Approximate values from a learned model for possibly hypothetical materials.

| Formula | Space group | Case | Functional | Heat of solution from its element [eV] |
|---|---|---|---|---|
| Mn | P4₁32 | Pd at infinite dilution | ML-r²SCAN | -0.7 |
| Ir | Fm3̄m | Ru at infinite dilution | ML-r²SCAN | -0.2 |
| W | - | Ga at infinite dilution | ML-r²SCAN | 0.7 |
| Pd | - | Al at infinite dilution | ML-r²SCAN | -2.7 |